Task: estimate the ML-HSE06 + SOC result for In0.4375Ga0.5625As0.625Sb0.375/In0.375Al0.5Ga0.125P, strained to GaAs (001) (remark: this method failed a lab check).
Answer: hole barrier from the first layer into the second 1.4 eV

Task: estimate the ML-HSE06 + SOC result for Cd0.125Mg0.875Te/Al0.6875Ga0.3125Sb on CdTe(001) (remark: this method failed a lab check).
Answer: hole barrier from the first layer into the second -1.3 eV

Q: What does ML-HSE06 + SOC give for InP/Al0.5625Ga0.4375As0.25Sb0.75, strained to InAs (001) (remark: this method failed a lab check)?
A: The hole barrier from the first layer into the second is -0.5 eV.

Q: What does ML-HSE06 + SOC give for ZnSe/In0.375Al0.1875Ga0.4375As, strained to GaAs (001) (remark: this method failed a lab check)?
A: The hole barrier from the first layer into the second is -1.0 eV.